Formula; Functional; Remark; Average coordination number
Nb0.27Sb0.18Se0.23S0.32 glass; ML-r2SCAN+rVV10; a learned potential made the glass; 4.4
Ti0.69Na0.22Se0.09 glass; ML-r2SCAN+rVV10; a learned potential made the glass; 10.8
Al0.34Pb0.13P0.53 glass; ML-DFT (r2SCAN); a learned potential made the glass; 5.1
Ge0.1Te0.81S0.09 glass; ML-r2SCAN+rVV10; a learned potential made the glass; 2.4
As0.56Se0.44 glass; ML-r2SCAN+rVV10; a learned potential made the glass; 2.5
amorphous B56Si30Al14 at 2.109 g/cm³; ML-r2SCAN+rVV10; "a learned potential made the glass; the potential biases the coordination"; 5.1
amorphous B64N36 at 2.246 g/cm³; ML-r2SCAN+rVV10; "a learned potential made the glass; the potential biases the coordination"; 3.7
Ge0.2As0.5Te0.15Se0.15 glass; ML-r2SCAN+rVV10; a learned potential made the glass; 2.9
amorphous Fe48B43Ta9; ML-DFT (r2SCAN); a learned potential made the glass; 11.4
amorphous Zr37N42Ta7W14; ML-DFT (r2SCAN); a learned potential made the glass; 9.6
Si-H-N-C glass (29 at.% H, 25 at.% N and 5 at.% C, balance Si, density 2.523 g/cm³); ML-r2SCAN+rVV10; "a learned potential made the glass; the potential biases the coordination"; 3.6
H-Si glass (44 at.% Si, balance H, density 1.923 g/cm³); ML-r2SCAN+rVV10; "a learned potential made the glass; the potential biases the coordination"; 4.1
glassy Ta0.62Bi0.38; ML-DFT (r2SCAN); a learned potential made the glass; 9.8
glassy Co0.69Nb0.16Fe0.15; ML-DFT (r2SCAN); a learned potential made the glass; 12.7
Ge0.22Te0.3Se0.26S0.22 glass; ML-r2SCAN+rVV10; a learned potential made the glass; 2.5
Sr0.38Si0.58O0.04 glass (density 2.184 g/cm³); ML-r2SCAN+rVV10; "a learned potential made the glass; the potential biases the coordination"; 5.0
amorphous C55H25Si20 at 2.788 g/cm³; ML-r2SCAN+rVV10; "a learned potential made the glass; the potential biases the coordination"; 3.9
Fe0.17B0.73N0.1 glass (density 1.791 g/cm³); ML-r2SCAN+rVV10; "a learned potential made the glass; the potential biases the coordination"; 5.8
B0.39C0.61 glass (density 1.868 g/cm³); ML-r2SCAN+rVV10; "a learned potential made the glass; the potential biases the coordination"; 3.3
As0.33Te0.57Se0.1 glass; ML-r2SCAN+rVV10; a learned potential made the glass; 2.4
glassy Co0.66Mo0.2B0.14; ML-DFT (r2SCAN); a learned potential made the glass; 12.3
glassy Zr0.73Al0.05B0.22; ML-DFT (r2SCAN); a learned potential made the glass; 11.7
amorphous Ge32As11Te48Se9; ML-r2SCAN+rVV10; a learned potential made the glass; 2.8
amorphous Zr23H32Nb34Ti11 at 2.180 g/cm³; ML-r2SCAN+rVV10; "a learned potential made the glass; the potential biases the coordination"; 8.5